Estimates, from a fitted model

# ML-estimated elastic constant C11 [GPa]; ML-estimated Debye temperature θ_D [kelvin]; ML-estimated atomic volume [Å³/atom]; ML-estimated highest phonon frequency [cm⁻¹]; ML-estimated melting point [K]
TiTlCl₅, 25.6 156 27.4 404 531
RbHg₉Se₆Cl₇, 34.4 121 27.7 289 736
Ba6Mg3Zr6MnO22, 245 481 13.91 748 2143
ZrGe, 222 416 18.64 265 2258
Sm6V23, 131 240 17.40 285 1475
Ag0.94Li0.06Br, 48.6 141 24.7 155 679
Sb₃Rh₃Ni₂O₁₄, 280 466 10.88 773 1635
H10NaTm3, 137 424 9.95 1520 1197
Tm0.99Zr0.01Zn, 103 258 21.7 151 1396
KCaF3, 111 419 16.75 376 1409
Cr₀.₉Fe₀.₁, 343 571 12.03 332 1862
Cu₀.₉₈Au₀.₀₂, 171 336 11.88 256 1310
Zn₀.₇₄Mn₀.₁₈Co₀.₀₃₂Mg₀.₀₄₈Al₂O₄ (Fd3̄m, cubic), 294 744 9.59 800 2069
Gd₆MoO₁₂, 227 392 14.04 758 2183
KFeC₆F₃O₃, 39.5 258 16.50 1962 661
In₀.₉₄Pt₀.₁O₀.₉, 202 323 15.86 570 1616